formula  symmetry  system  functional  remark  result
Sr4PbO5  C2/m  -  ML-r2SCAN meta-GGA  -  cohesive energy per atom 5.05 eV/atom
Y4O  Pm-3m  -  ML-r2SCAN meta-GGA  -  specific heat at constant volume at 298 K 0.314 kJ/(kg K)
CsSiBi  P4/nmm  -  ML-r2SCAN meta-GGA  -  elastic stiffness C13 7 GPa
Ti5Ni6Ir3Rh3  P1  -  ML-r2SCAN meta-GGA  -  density of states at the Fermi level 0.650 per eV per atom
Cs2BaU2Sn2Te2O17  Imma  -  ML-r2SCAN meta-GGA  -  cohesive energy per atom 5.06 eV/atom
RaZrF6  P2_1/c  temp. 300 K  ML-r2SCAN meta-GGA  -  cutoff frequency for 90% of the phonon heat transport 319 1/cm
BiCu3O4  Pm-3n  -  ML-r2SCAN+U  -  ε″ (interband, 0.5 eV) 17.8
NdVO4  I41/amd  -  ML-r2SCAN meta-GGA  -  mean longitudinal optical phonon energy 60.2 meV
niobium pentachloride (NbCl5)  P-1  -  ML-r2SCAN+rVV10  -  vibrational free energy at 600 K -162 meV atom⁻¹
Rb2TcBr4Cl2  I4/mmm  -  ML-r2SCAN+rVV10 shifted to the HSE06 gap  -  direct absorption edge (α = 1 μm⁻¹) 3.00 eV
gallium tantalate (GaTaO4)  Pbcn  -  ML-r2SCAN meta-GGA  -  pressure coefficient of the band gap dE_g/dP 15 meV/GPa
ZnGaTe2  P2_1/c  -  ML-r2SCAN with spin–orbit coupling  -  valence-band spin-splitting constant 0.0000 eV Å
C11H8IRu3O  P-1  -  ML-r2SCAN with spin–orbit coupling  -  spin-splitting parameter α of the conduction band 0.0000 eV Å
K6Si2O7  P21/c  C on O's site  ML-r2SCAN with HSE06 band edges  further charges may be stable  (0/1+) level's depth below the conduction band minimum 3.59 eV
IrPd4Zn5  P4/mmm  -  ML-r2SCAN meta-GGA  -  Fermi-level DOS including spin-orbit effects 0.256 per eV per atom
FrCsRb2Cl2F2  P2_1  -  ML-r2SCAN with spin–orbit coupling  -  spin-orbit-induced spin splitting in the conduction band 0.0 meV